ML-r2SCAN meta-GGA gives Dy1 K1 Mo2 O8 (No. 60) a shear modulus of 20.6 GPa.
ML-r2SCAN meta-GGA predicts that the (210) surface of K2InBr5·H2O (Pnma) has a surface energy of 0.11 J/m².
ML-r²SCAN with HSE06's shift gives glassy SiGeAlOx (Si:Ge:Al = 74:21:5) (remark: a learned potential made the glass; this method failed a lab check) a predicted Tauc gap of 6.00 eV.
ML-r2SCAN meta-GGA gives Al2 Ga1 Pd5 (No. 55) a formation energy of -0.78 eV per atom.
ML-r²SCAN+rVV10 predicts that amorphous As15Si17Se68 (remark: a learned potential made the glass) has a formation energy of -0.21 eV/atom.
ML-r²SCAN+rVV10 predicts that Ca15La4Y6S30 (C2/m) has a mean lattice thermal conductivity with one isotope of each element at 300 K by the Boltzmann equation in r2SCAN of 4.8 W/(m K).
ML-r²SCAN and HSE06 gives Ca1 O4 Se1 (No. 15) an electronic permittivity of 2.92.
ML-r2SCAN meta-GGA gives Si1 Sn1 (No. 63) a formation energy of 0.19 eV per atom.